# Output of a DFT surrogate for real and hypothetical materials (not calculations)

When SePdIn₅ (P4/mmm) is calculated with ML-r²SCAN, the imaginary part of the interband dielectric function at 1.5 eV is 31.6.
When Mg₂Te₂Pt₂Au₂C₃ (P3m1) is calculated with ML-r²SCAN+rVV10, the imaginary part of the interband dielectric function at 1.5 eV is 11.3.
We ran ML-r²SCAN on Ir5ZnAl2 (I4/mmm) and found that its imaginary part of the interband dielectric function at 1.5 eV is 29.9.
When Ag₂AlSnTe₄ (Fmm2) is calculated with ML-r²SCAN+rVV10, the imaginary part of the interband dielectric function at 1.5 eV is 4.04.
When Ti₁₀Nb₂ZnS₁₇ (P4/mmm) is calculated with ML-r²SCAN+rVV10, the imaginary part of the interband dielectric function at 1.5 eV is 11.5.
We ran ML-r²SCAN on Ta3NbGa2B4Ru10 (R3m) and found that its imaginary part of the interband dielectric function at 1.5 eV is 20.4.
When Ti₅Ta₂Pd (Fmm2) is calculated with ML-r²SCAN, the imaginary part of the interband dielectric function at 1.5 eV is 30.1.
We ran ML-r²SCAN on YZn₅Au₇ (Imm2) and found that its imaginary part of the interband dielectric function at 1.5 eV is 26.5.
We ran ML-r²SCAN on Ca₄Pt₃Ga (Pmm2) and found that its imaginary part of the interband dielectric function at 1.5 eV is 16.3.
We ran ML-r²SCAN on AlCu4BiRh3 (Pmm2) and found that its imaginary part of the interband dielectric function at 1.5 eV is 27.5.
When Y6Pu2In3Bi4O3 (Pm) is calculated with ML-r²SCAN+rVV10, the imaginary part of the interband dielectric function at 1.5 eV is 14.1.
When Ag₇Mg₃Ge₂ (P2/m) is calculated with ML-r²SCAN, the imaginary part of the interband dielectric function at 1.5 eV is 26.3.